Surrogate-model predictions (not simulated directly).

[ML-r²SCAN, quasi-harmonic to first order] HgCo₂MgGe₂As₁₀ (I4̄, No. 82): mean linear thermal expansion coefficient at 300 K from r2SCAN = 8.5 ppm/°C
[ML-r²SCAN, quasi-harmonic to first order] FeMgP (Pnma, No. 62): mean linear thermal expansion coefficient at 300 K from r2SCAN = 13.8 ppm/°C